Output of a DFT surrogate for materials that may not exist.

Calculations on the (0001) surface of Cr6TaNb7Se26 (P-3) with ML-RPBE yield an adsorption energy of atomic hydrogen at the GGA-RPBE level of -0.10 eV.